Estimated by a model fitted to DFT

- rhombohedral Bi₂Te₃ (0001)/trigonal Sm₂O₂S (0001) stack: ML-predicted r²SCAN+rVV10 interface separation energy 0.3 J/m^2
- orthorhombic GeS (001)/cubic CsBr (110) stack: ML-predicted r²SCAN+rVV10 interface separation energy 0.2 J/m^2